FeRh$_2$Au$_2$ (space group I4/mmm, No. 139); ML-r²SCAN; interband ε2 (5 eV) 5.23
CsGeIBr$_2$ (space group P2$_1$/m, No. 11); ML-r²SCAN + SOC; valence spin splitting 0.00 meV
LiBa$_2$AlS$_4$ (space group Aem2, No. 39), temp. 300 K; ML-r²SCAN+rVV10; lattice thermal diffusivity 1.06 mm²/s
Ag$_2$Bi$_2$SeS$_3$ (space group C2, No. 5); ML-r²SCAN and r²SCAN+rVV10; electronic polarisability 38.2 Å³ per formula unit